ML estimates for real and hypothetical materials (not first-principles results):

an ML model of a learned potential gives amorphous As18Se68Te14 a volumetric mass density of 4.46 g cm⁻³.

an ML model of a learned potential gives amorphous Sb88La12 oxide a volumetric mass density of 4.65 g cm⁻³.

an ML model of a learned potential predicts that amorphous Se84La16 oxide has a volumetric mass density of 4.02 g cm⁻³.

an ML model of a learned potential gives amorphous Al<sub>2</sub>O<sub>3</sub>-MgO-SiO<sub>2</sub> (molar ratio 28.2:39.7:32.1) a volumetric mass density of 2.72 g cm⁻³.

an ML model of a learned potential gives amorphous Si<sub>0.75</sub>Y<sub>0.25</sub>O<sub>0.98</sub>N<sub>0.6</sub> a volumetric mass density of 3.37 g cm⁻³.

an ML model of a learned potential gives amorphous La<sub>0.69</sub>Ga<sub>0.31</sub>O<sub>0.9</sub>N<sub>0.4</sub> a volumetric mass density of 5.61 g cm⁻³.

an ML model of a learned potential gives amorphous SiO<sub>2</sub>-MgO (molar ratio 96:4) a volumetric mass density of 2.19 g cm⁻³.

an ML model of a learned potential gives amorphous Te26Ga17S57 a volumetric mass density of 3.82 g cm⁻³.

an ML model of a learned potential gives amorphous As8Al5Te68Se19 a volumetric mass density of 5.34 g cm⁻³.

an ML model of a learned potential predicts that amorphous SrO-SiO<sub>2</sub>-Al<sub>2</sub>O<sub>3</sub> (molar ratio 49.4:38.2:12.4) has a volumetric mass density of 3.50 g cm⁻³.

an ML model of a learned potential predicts that amorphous SrO-MgO-SiO<sub>2</sub> (molar ratio 57:34:9) has a volumetric mass density of 3.89 g cm⁻³.

an ML model of a learned potential gives amorphous Al<sub>0.52</sub>Si<sub>0.32</sub>Y<sub>0.16</sub>O<sub>0.83</sub>N<sub>0.55</sub> a volumetric mass density of 3.37 g cm⁻³.

an ML model of a learned potential predicts that amorphous Te<sub>75</sub>Ga<sub>15</sub>As<sub>10</sub> has a volumetric mass density of 5.47 g cm⁻³.

an ML model of a learned potential predicts that amorphous Te<sub>74</sub>As<sub>26</sub> has a volumetric mass density of 5.62 g cm⁻³.

an ML model of a learned potential gives amorphous SiO<sub>2</sub>-SrO (molar ratio 76:24) a volumetric mass density of 2.80 g cm⁻³.

an ML model of a learned potential predicts that amorphous As<sub>33</sub>Te<sub>29</sub>Se<sub>20</sub>Ge<sub>18</sub> has a volumetric mass density of 4.79 g cm⁻³.

an ML model of a learned potential predicts that amorphous MgO-Al<sub>2</sub>O<sub>3</sub>-Ta<sub>2</sub>O<sub>5</sub> (molar ratio 61.1:25:13.9) has a volumetric mass density of 4.50 g cm⁻³.

an ML model of a learned potential gives amorphous S<sub>75</sub>As<sub>18</sub>Ga<sub>7</sub> a volumetric mass density of 2.60 g cm⁻³.

an ML model of a learned potential gives amorphous Al9Sb10Se81 a volumetric mass density of 4.35 g cm⁻³.

an ML model of a learned potential predicts that amorphous S<sub>46</sub>Sb<sub>32</sub>Si<sub>22</sub> has a volumetric mass density of 3.19 g cm⁻³.

an ML model of a learned potential predicts that amorphous Si<sub>0.69</sub>Sr<sub>0.19</sub>Ti<sub>0.07</sub>Ta<sub>0.05</sub>O<sub>1.27</sub>N<sub>0.38</sub> has a volumetric mass density of 3.28 g cm⁻³.

an ML model of a learned potential gives amorphous SiO<sub>2</sub>-Ta<sub>2</sub>O<sub>5</sub>-Sc<sub>2</sub>O<sub>3</sub> (molar ratio 76.5:16.7:6.8) a volumetric mass density of 3.67 g cm⁻³.

an ML model of a learned potential gives amorphous Se<sub>61</sub>Ge<sub>26</sub>Si<sub>13</sub> a volumetric mass density of 3.93 g cm⁻³.

an ML model of a learned potential predicts that amorphous Si<sub>37</sub>Ge<sub>30</sub>Te<sub>30</sub>Se<sub>3</sub> has a volumetric mass density of 4.43 g cm⁻³.

an ML model of a learned potential gives amorphous Al<sub>2</sub>O<sub>3</sub>-Y<sub>2</sub>O<sub>3</sub> (37 mol% Y<sub>2</sub>O<sub>3</sub>, balance Al<sub>2</sub>O<sub>3</sub>) a volumetric mass density of 3.88 g cm⁻³.

an ML model of a learned potential gives amorphous Si75La25 oxide a volumetric mass density of 3.27 g cm⁻³.

an ML model of a learned potential gives amorphous S<sub>91</sub>As<sub>9</sub> a volumetric mass density of 2.18 g cm⁻³.

an ML model of a learned potential predicts that amorphous As34Si29Se37 has a volumetric mass density of 3.56 g cm⁻³.

an ML model of a learned potential predicts that amorphous Si60Sr19Mg11Pt10 oxynitride with 23% N has a volumetric mass density of 3.41 g cm⁻³.

an ML model of a learned potential gives amorphous Si<sub>0.58</sub>Sc<sub>0.28</sub>Ta<sub>0.14</sub>O<sub>1.05</sub>N<sub>0.59</sub> a volumetric mass density of 3.89 g cm⁻³.

an ML model of a learned potential gives amorphous Si<sub>0.93</sub>Al<sub>0.07</sub>O<sub>1.24</sub>N<sub>0.48</sub> a volumetric mass density of 2.53 g cm⁻³.

an ML model of a learned potential gives amorphous SiO<sub>2</sub>-Y<sub>2</sub>O<sub>3</sub>-La<sub>2</sub>O<sub>3</sub> (molar ratio 75:15:10) a volumetric mass density of 3.70 g cm⁻³.